Approximate values from a learned model (not calculations)

Task: estimate the ML-r2SCAN+rVV10 result for WC(10-11)/SnO2(100), coincidence cell 3 (remark: this method failed a lab check).
Answer: work of separation 3.18 J/m2